Predictions of a model fitted to DFT for possibly hypothetical materials (not first-principles results).

| Compound | Space group | Case | Theory | Remark | Result |
|---|---|---|---|---|---|
| Sr5Ge3/4H-SiC (0001) stack | - | - | ML-r2SCAN with HSE06 band edges | this method failed a lab check | n-SBH 1.02 eV |
| MgWTeO6 | P2_12_12, orthorhombic | W-on-Te antisite defect | ML-DFT-HSE06 | further charges may be stable | acceptor ionization energy (0/-1) 3.77 eV |
| tetragonal Hf2Ge (101)/rhombohedral Ga2O3 (0001) interface | - | - | ML-r2SCAN+rVV10 with HSE06 band edges | this method failed a lab check | n-SBH 0.52 eV |
| amorphous In2O3-WO3-ZrO2 (molar ratio 70.9:18.8:10.3) | - | - | ML-r2SCAN with HSE06's shift | a learned potential made the glass; this method failed a lab check | predicted Eg (Tauc) 2.96 eV |
| Cu2Nb2O7 | P21 | Cu and Nb on each other's sites, charge: 0 | ML-DFT-r2SCAN | - | formation energy of a close antisite pair 1.49 eV |
| Ti5Ga6Si3Ge2Pd4 | Cmce, orthorhombic | (100) surface | ML-RPBE | - | RPBE adsorption energy of CH3 0.72 eV |
| ordered Rb0.5K1.5OsO3 | P-3, trigonal | - | ML-PBEsol+U | - | clamped-ion dielectric permittivity ε(∞) 3.20 |
| elemental iron | Fm-3m, cubic | dilute solid solution of niobium | ML-DFT-r2SCAN | - | E_sol relative to the pure solute element 0.20 eV |
| La4Y5Sc2 | C2/m | - | ML-DFT-r2SCAN | - | plasma frequency 2.02 eV |
| Rb3SbO3 | P2_13, cubic | (210) surface | ML-r2SCAN+rVV10 | - | surface energy per unit area 0.45 J/m2 |
| cadmium germanium diarsenide | I-42d, tetragonal | substitutional Sb on the Ge site | ML-DD-RSH-CAM | further charges may be stable | donor level (+1/0) above Ev 0.57 eV |
| Cs2HgCaF6 | Fm-3m, cubic | (210) surface | ML-DFT-r2SCAN | - | surface energy per unit area 0.48 J/m2 |